Neural-network predictions for known or invented materials (not simulated directly).

Formula  Space group  Theory  Result
Rb3InGa8  No. 119  ML-r2SCAN + SOC  spin splitting ΔCB 5.0 meV
Ta2Co5Al  Pbam  ML-r2SCAN  reflectance at 450 nm 56.9 %
MgFe12  No. 139  ML-r2SCAN  P(EF) -57 %
Fm-3m Al(110) on I-42d CuGaSe2(101), fit 2  -  ML-r2SCAN+rVV10  interfacial dipole -0.49 eV